Learned estimates of DFT results for real and hypothetical materials (not first-principles results)

We ran ML-r2SCAN meta-GGA on Y3MgBi4PtAu3 (space group Cmmm) and found that its interband imaginary permittivity ε″ at 1 eV is 31.5.